The numbers that follow are not calculations or measurements: all are machine-learned estimates of what the specified method would give. Some random noise has been added.

For reference, the ML-predicted r2SCAN+rVV10 relaxed adhesion energy (work per area to split the interface, minimized over which surface keeps the impurity) for the Ru(0001)/Ta2C(01-12) (anti-CdI2 structure) stack with an amount of O equivalent to 0.43 ML between the layers (remark: this method has passed no lab check, and failed one on pairs that react) is 3.04 J/m².
The entry for Rh(001) bonded to corundum-type Ga2O3(11-20) with 2/3 ML of Cl in between (remark: this method failed a lab check: a work of adhesion's change between two substrates) records the ML-predicted r2SCAN+rVV10 interfacial work of separation as about 0.41 J/m2.
For Pt(111) in contact with CuAl2-type Ni2B(101) across an interface containing S at a coverage of 0.29 ML (remark: not checked against measurements), the relaxed film-substrate work of separation at the ML-predicted r2SCAN level of theory is 1.7 J/m².
In this work, the relaxed separation work for Pt(111)/Al2SiO5(001) (andalusite structure) with 12.3 H atoms per square nanometre between film and substrate (remark: this method failed a lab check: a work of adhesion's change between two substrates) at the ML-predicted r2SCAN+rVV10 level is 0.6 J/m2.
Within ML-predicted r2SCAN+rVV10, the relaxed work of separation (cost per unit area of detaching the film, with the impurity on the more favourable face) for the Pd(001)/ζ-Fe2N-type W2C(111) junction incorporating P at an areal density of 3.1 nm^-2 (remark: this method has passed no lab check, and failed one on pairs that react) comes to 3.7 J/m².
Next is B-ended aluminium diboride-type VB2(0001) coated with Ir(111), with Cl at a coverage of 1/3 ML at the boundary (remark: this method has passed no lab check, and failed one on pairs that react), where ML-predicted r2SCAN+rVV10 puts the relaxed film-substrate work of separation at 0.47 J/m².
Question: For β-gallia-type Al2O3(100) coated with Ta(110), with Cl at a dose of 7.7e14 cm^-2 at the boundary (remark: not checked against measurements), what is the work of separation (relaxed separated slabs minus the joined interface, per unit area, with the impurity on its preferred side) in ML-predicted r2SCAN? Answer: about 0.05 J/m2.
The ML-predicted r2SCAN+rVV10 number for the relaxed adhesion energy (work per area to split the interface, minimized over which surface keeps the impurity) of the Al(001)/Mo2C(110) (ζ-Fe2N structure) interface after the addition of 6.7e14 O atoms per square centimetre (remark: this method has passed no lab check, and failed one on pairs that react) is 3.0 J/m2.
The ML-predicted r2SCAN functional places the work of separation (relaxed separated slabs minus the joined interface, per unit area, with the impurity on its preferred side) for Ta(110) in contact with Mn5Si3-type Ti5Si3(10-10) across an interface containing C impurities at 9.2e14 cm⁻² (remark: not checked against measurements) at about 3.6 J/m².
Going by ML-predicted r2SCAN+rVV10, the interfacial work of separation for the AgMg(110)/MoB(112) (α-MoB structure) stack with 0.40 ML of C between the layers (remark: this method has passed no lab check, and failed one on pairs that react) should be 2.1 J/m2.
Q: What is the ML-predicted r2SCAN relaxed separation work (lower of the values for leaving the impurity on the film or on the substrate) for TaB(111) (CrB structure) covered first with 9.8 atoms/nm² of Ti and then with Ru(0001) (remark: not checked against measurements)? A: about 4.39 J/m2.
Note on the interface between Ag(001) and ZrO2(101) (tetragonal zirconia structure) containing 8.1 atoms of S per square nanometre (remark: not checked against measurements): separation energy per unit area (after relaxation, impurity kept on the side that minimizes the energy) with ML-predicted r2SCAN is about 0.0 J/m2.
Property: relaxed work of adhesion; system: the Au(111)/baddeleyite-type HfO2(-111) interface after the addition of C at a dose of 9.2e14 cm^-2 (remark: this method failed a lab check: a work of adhesion's change between two substrates); ML-predicted r2SCAN+rVV10 value: 0.50 J/m2.
Using ML-predicted r2SCAN, we find that the interfacial work of separation for Ta(110) bonded to ZrO2(101) (tetragonal zirconia structure) with an amount of Zr equivalent to 0.56 ML in between (remark: not checked against measurements) is about 1.9 J/m².
For CuAu(101) in contact with rock salt-type NaF(001) across an interface containing N at a coverage of 1/3 ML (remark: not checked against measurements), the relaxed separation energy per unit area at the ML-predicted r2SCAN level of theory is about 0.0 J/m2.
Evaluating the relaxed work of separation (impurity left on the energetically preferred surface) for the Sb(0001)/ZrO2-ended cubic perovskite-type BaZrO3(001) interface with O at a dose of 2.4e14 cm^-2 (remark: this method failed a lab check: a work of adhesion's change between two substrates) with ML-predicted r2SCAN+rVV10 gives 0.42 J/m2.
